According to ML-r²SCAN, ZrTaAu (I4/mmm, #139) has a bulk modulus of 161 GPa.
At the ML-r²SCAN level, a (1 0 0)-oriented Co3CuCd4 surface (Im-3m, #229) shows a surface energy of 1.09 J/m².
At the ML-r²SCAN+rVV10 level, a (0 1 0)-oriented Ce2ThO6 surface (Immm, #71) shows an ionization energy of 6.52 eV.
At the ML-r²SCAN+rVV10 level, V2NiTe6 (2L) (remark: this method failed a lab check) shows a work of separation of 0.377 J/m².
At the ML-r²SCAN level, Mg2Zn3TeS4 (C2/m, #12) shows a shear modulus of 27.0 GPa.
At the ML-r²SCAN level, Y4GeTe3 (Pm-3m, #221) shows a bulk modulus of 66 GPa.
At the ML-r²SCAN+U level, Al4CaMn2Te9 (P321, #150) shows an electron effective mass of 0.98 electron masses.
According to ML-r²SCAN+rVV10 with HSE06 band edges, Pd(111)/orthorhombic perovskite-structured SrHfO3(001) has an electron barrier of 2.73 eV.
According to ML-DD-RSH-CAM with spin-orbit coupling, AgScHf2S6 (P-31m, #162) has an estimated band gap of 2.09 eV.
At the ML-r²SCAN level, SrNiIn2 (Cmcm, #63) shows a plasma frequency of 4.19 eV.
At the ML-r²SCAN level, the (210) surface of MgBeGeTe4 (Pnma) shows a surface energy of 0.31 J/m².
At the ML model of the study of adsorption in HSE06 (starting from r²SCAN's structures) level, a (0 1 0)-oriented PrAlTeO6 surface (Pmmn, #59) shows an adsorption energy of NH3 by HSE06 of -1.17 eV.
According to ML-r²SCAN+rVV10, amorphous Ge40P14Te25Se21 (remark: a learned potential made the glass) has a formation energy of 0.02 eV/atom.
According to ML-r²SCAN+rVV10, amorphous Y43La38Ta19 oxide (remark: a learned potential made the glass) has a Young's modulus of 96 GPa.
At the ML-r²SCAN with hybrid band edges level, an a-Ga2O3 gate dielectric on InAs (remark: a learned potential made the glass; this method failed a lab check) shows an electron barrier of 1.23 eV.
According to ML-r²SCAN, Al at infinite dilution in Ti (P63/mmc, #194) has a heat of solution from its element of -1.01 eV.